Machine-learning estimates, not calculations

Crystal & Space group & Case & Theory & Remark & Result \\
\hline
monoclinic HfO2 & - & I_O-In_Hf complex & ML-estimated HSE06 & - & binding energy (positive if they attract) (I_O(+1) + In_Hf(-1) → I_O–In_Hf(0)) 0.94 eV \\
alpha-GaN & - & In_Ga-V_Ga pair & ML-estimated HSE06 & shallow levels aren't counted & -2/-3 level, VBM-referenced 2.25 eV \\
HfZrO4 & Pc & B replacing a Hf atom paired with Mg replacing a Hf atom, an ordered alloy & estimated HSE06 & - & binding energy of the +1 complex 1.62 eV \\
ZrO2 & - & S_O-V_O pair in charge state +2, tetragonal & estimated r2SCAN & - & migration enthalpy 1.53 eV \\